# Properties predicted by machine learning for known or invented materials (not calculations)

formula; symmetry; functional; remark; result
MgV2S; F-43m; ML-r2SCAN; -; real part of the dielectric function at 633 nm 5.5
GdAg4In4Sb2; P31m; ML-r2SCAN; -; saturation magnetic polarisation Js 0.186 T
BiCO2Br; C2/m; ML-HSE06; -; electronic polarizability 12.5 Å³ per formula unit
Sc4GeC2Sb; P-6m2; ML-r2SCAN; -; reflectance at 633 nm 55.1 %
Zn3Ge2Te5; Cm; ML-HSE06; -; predicted minimum direct band gap 1.23 eV
Pr(SO4)Br; P2_1/c; ML-r2SCAN; -; C12 34 GPa
interface between Ta(110) and LaAlO3(10−14); -; ML-r2SCAN+rVV10; this method failed a lab check; contact angle 106 °
MgMn4Zn2In2Ga3; I4/mmm; ML-r2SCAN; -; absorption cross section per particle volume (C_abs/V) for a small sphere immersed in water, 700 to 1350 nm 4.33 μm²/μm³